Machine-learning estimates, not calculations

Pt(111) on Zr-ended SrZrO3(010) (orthorhombic perovskite structure) was studied in ML-estimated r2SCAN+rVV10 (remark: this method failed a lab check: a work of adhesion's change between two substrates), where its work of separation equals 1.47 J/m². Within ML-estimated r2SCAN+rVV10, a Ni(111)/Ag₃Sn(100) stack is found to have a work of separation of 2.74 J/m². Within ML-estimated r2SCAN+rVV10, a Mo₃Al₂C(110)/Er(0001) stack is found to have a work of separation of 3.63 J/m². a ZrH₂(112)/Co₂FeAl(110) stack was studied in ML-estimated r2SCAN+rVV10, where its work of separation equals 2.76 J/m². F-43m AlSb(110) on R-3m Sb2Te3(0001) was studied in ML-estimated r2SCAN+rVV10, where its work of separation equals 0.19 J/m². Within ML-estimated r2SCAN+rVV10, a ScSe(100)/YCu₅(101̄0) stack is found to have a work of separation of 1.46 J/m². Within ML-estimated r2SCAN+rVV10, Fm-3m TbAs(100) on Fm-3m LaSb(100) is found to have a work of separation of 0.94 J/m². Within ML-estimated r2SCAN+rVV10, P-31m CdAs2O6(10-11) on P-4m2 HgCdTe2(100) [zincblende (110)] is found to have a work of separation of 0.48 J/m². Within ML-estimated r2SCAN+rVV10, an Al₄CO₄(110)/BeO(101̄0) stack is found to have a work of separation of 1.43 J/m². C2/c Ta6S(001) on P63/mcm Ti5Si3(10-10) was studied in ML-estimated r2SCAN+rVV10, where its work of separation equals 4.12 J/m². a TiIr₃(100)/TiTe₂(0001) stack was studied in ML-estimated r2SCAN+rVV10, where its work of separation equals 2.03 J/m². a hexagonal Co(101̄1)/Mg₃Nb₆O₁₁(0001) stack was studied in ML-estimated r2SCAN+rVV10 (remark: this method failed a lab check: work of separation), where its work of separation equals 1.36 J/m². Within ML-estimated r2SCAN+rVV10, an YB₂(101̄1)/trigonal GeO₂(101̄1) stack (remark: this method failed a lab check: work of separation) is found to have a work of separation of 3.11 J/m². Within ML-estimated r2SCAN+rVV10, a MgI₂(0001)/TbN(100) stack is found to have a work of separation of 0.26 J/m². Within ML-estimated r2SCAN+rVV10, a LaSe(100)/FeSi(100) stack (remark: this method failed a lab check: work of separation) is found to have a work of separation of 2.8 J/m². a Nb(100)/SiO₂(100) [P4₁2₁2] stack was studied in ML-estimated r2SCAN+rVV10 (remark: this method failed a lab check: work of separation), where its work of separation equals 2.85 J/m². Within ML-estimated r2SCAN+rVV10, a Mo₅Si₃(110)/InBr(010) stack (remark: this method failed a lab check: work of separation) is found to have a work of separation of 1.5 J/m². Within ML-estimated r2SCAN+rVV10, a CuAu(001)/Sb₂S₃(100) stack (remark: this method failed a lab check: work of separation) is found to have a work of separation of 1.57 J/m². a GaSb(100)/Ba₂CaWO₆(110) stack was studied in ML-estimated r2SCAN+rVV10, where its work of separation equals 1.43 J/m². Within ML-estimated r2SCAN+rVV10, I41/amd Mo2N(101) on P-6m2 TaN(11-20) is found to have a work of separation of 4.53 J/m². a V₃Sn(111)/Sc₅Si₃(0001) stack was studied in ML-estimated r2SCAN+rVV10, where its work of separation equals 3.18 J/m². Within ML-estimated r2SCAN+rVV10, a BaSiF₆(112̄0)/Ge₂ON₂(100) stack is found to have a work of separation of 0.77 J/m². an IrO₂(100)/K₂Pt(110) stack was studied in ML-estimated r2SCAN+rVV10 (remark: this method failed a lab check: work of separation), where its work of separation equals 1.53 J/m². a Ti₅Te₄(110)/MgTe(101̄0) stack was studied in ML-estimated r2SCAN+rVV10 (remark: this method failed a lab check: work of separation), where its work of separation equals 0.3 J/m². a ZrTe₃(101̄)/Pd₃B(001) stack was studied in ML-estimated r2SCAN+rVV10, where its work of separation equals 1.57 J/m². P6/mmm MgB2(10-11) on Fd-3m YRh2(111) was studied in ML-estimated r2SCAN+rVV10, where its work of separation equals 3.13 J/m². a hexagonal NbN(101̄1)/Co₂FeSi(111) stack was studied in ML-estimated r2SCAN+rVV10, where its work of separation equals 4.24 J/m². Within ML-estimated r2SCAN+rVV10, Fm-3m HoS(100) on F-43m Li2AgSb(110) (remark: this method failed a lab check: work of separation) is found to have a work of separation of 0.99 J/m². Within ML-estimated r2SCAN+rVV10, a ZrSiSe(001)/NbGe₂(0001) stack is found to have a work of separation of 0.91 J/m². Pnma TiB(101) on Cmcm NiB(111) was studied in ML-estimated r2SCAN+rVV10, where its work of separation equals 4.47 J/m². Within ML-estimated r2SCAN+rVV10, a Ti₂C(100)/TaRu(101) stack is found to have a work of separation of 4.02 J/m². a Cu₂SiSe₃(010)/CaCO₃(101̄4) stack was studied in ML-estimated r2SCAN+rVV10, where its work of separation equals 0.49 J/m².